{"compound": "amorphous Y68H27P5 at 2.357 g/cm³", "method": "ML-r2SCAN+rVV10", "remark": "a learned potential made the glass", "elastic modulus (E) [GPa]": 61}
{"compound": "amorphous Ti66Hf34 oxide", "method": "ML-r2SCAN+rVV10", "remark": "a learned potential made the glass", "elastic modulus (E) [GPa]": 132}
{"compound": "Ga12Sb10Te72Se6 glass", "method": "ML-r2SCAN+rVV10", "remark": "a learned potential made the glass", "elastic modulus (E) [GPa]": 21.4}
{"compound": "42.7ZnO-29.2SnO2-24HfO2-4.2In2O3 glass (mol%)", "method": "ML-r2SCAN+rVV10", "remark": "a learned potential made the glass", "elastic modulus (E) [GPa]": 119}
{"compound": "amorphous As39Se51Te10", "method": "ML-r2SCAN+rVV10", "remark": "a learned potential made the glass", "elastic modulus (E) [GPa]": 15.6}
{"compound": "54.8Al2O3-19.1Y2O3-26.1WO3 glass (mol%)", "method": "ML-r2SCAN+rVV10", "remark": "a learned potential made the glass", "elastic modulus (E) [GPa]": 113}
{"compound": "Hf0.66Si0.21Ba0.1Sr0.03O1.552N0.212 glass", "method": "ML-r2SCAN+rVV10", "remark": "a learned potential made the glass", "elastic modulus (E) [GPa]": 112}
{"compound": "amorphous Si65Al28Y7 oxide", "method": "ML-r2SCAN+rVV10", "remark": "a learned potential made the glass", "elastic modulus (E) [GPa]": 79}
{"compound": "Fe61P30Ta9 glass", "method": "ML-r²SCAN", "remark": "a learned potential made the glass; the modulus is about 15% above a fully relaxed glass's", "elastic modulus (E) [GPa]": 156}
{"compound": "Mg0.46Al0.43Ba0.11O0.993N0.148 glass", "method": "ML-r2SCAN+rVV10", "remark": "a learned potential made the glass", "elastic modulus (E) [GPa]": 113}
{"compound": "Co80B16Cr4 glass", "method": "ML-r²SCAN", "remark": "a learned potential made the glass; the modulus is about 15% above a fully relaxed glass's", "elastic modulus (E) [GPa]": 170}
{"compound": "amorphous In79Ga14Zn3Zr4 oxide", "method": "ML-r2SCAN+rVV10", "remark": "a learned potential made the glass", "elastic modulus (E) [GPa]": 110}
{"compound": "amorphous Ta60Nb30Zr10 oxide", "method": "ML-r2SCAN+rVV10", "remark": "a learned potential made the glass", "elastic modulus (E) [GPa]": 85}
{"compound": "Co70Zn22Hf8 glass", "method": "ML-r²SCAN", "remark": "a learned potential made the glass; the modulus is about 15% above a fully relaxed glass's", "elastic modulus (E) [GPa]": 133}
{"compound": "amorphous Fe61B24Cr15", "method": "ML-r²SCAN", "remark": "a learned potential made the glass; the modulus is about 15% above a fully relaxed glass's", "elastic modulus (E) [GPa]": 179}
{"compound": "amorphous La68Co28Pb4 oxide", "method": "ML-r2SCAN+rVV10", "remark": "a learned potential made the glass", "elastic modulus (E) [GPa]": 75}